crystalline HfGaN2 gate electrode on a-ZrO2, interfacial oxygen 7 nm⁻² by ML-DFT (r2SCAN) (remark: a learned potential made the glass; this method failed a lab check) → metal gate effective work function 4.58 eV
orthorhombic V2MnF6 in Fmmm by ML-r2SCAN+U → heat of formation -2.93 eV per atom
hexagonal PdSr6Sb2(21-31) slab in P-62m by ML-DFT (r2SCAN) → E_surf 0.54 J/m^2
tetragonal Y4CSb2 in I4/mmm by ML-r2SCAN+rVV10 → heat of formation -1.00 eV per atom
CuPd(110) on top of diamond-structured C(110) by ML-r2SCAN+rVV10 (remark: this method failed a lab check) → W_sep 3.78 J/m^2
1L GaS in contact with Sn(100) by ML-r2SCAN+rVV10 → unrelaxed separation energy per unit area 0.30 J/m^2
monoclinic AuBa6As2(10-1) slab in C2/m by ML-r2SCAN+rVV10 → E_surf 0.35 J/m^2
BeO(10-10) on top of RbTmS2(10-14), fit 4 by ML-r2SCAN+rVV10 with HSE06 band edges (remark: 4f levels left out) → valence-band offset (film minus the substrate) -2.57 eV
orthorhombic Ni4TaHf in Imma by ML-DFT (r2SCAN) → heat of formation -0.38 eV per atom
W in Pm-3n, dilute V solute by ML-DFT (r2SCAN) → solution energy referenced to the solute's elemental chemical potential -0.16 eV
TiNi2Ga/Ge(111) interface by ML-DFT (r2SCAN) → energy per unit interface area 0.49 J/m^2
rhombohedral AcSiTe3 in R-3, Te-site vacancy, growth conditions giving the lowest defect formation energy by ML-r2SCAN+rVV10 with HSE06 band edges (remark: further charges may be stable) → formation energy with the Fermi level at midgap 2.23 eV
orthorhombic LaS2, In replacing S by ML-r2SCAN with HSE06 band edges (remark: further charges may be stable) → (+/0) charge transition level above the VBM 0.85 eV
tetragonal Al2ZnMo in I-4m2 by ML-DFT (PBEsol) → predicted band gap 0.00 eV
Bi2CuSnO6 in P21/c by ML-DFT (r2SCAN) → m_h* 4.0 mₑ
crystalline AlW gate electrode on a-Al2O3 by ML-DFT (r2SCAN) (remark: a learned potential made the glass; this method failed a lab check) → metal gate effective work function 3.88 eV